Calculated results with some random noise added

At the approximate HSE06 level, a complex of the Ca-on-Al substitution and an extra Cu atom between lattice sites at nearest-neighbour separation in α-Al2O3 shows a charge-conserving binding energy for Ca_Al(0) + Cu_i(+2) → Ca_Al–Cu_i(+2) of 1.24 eV.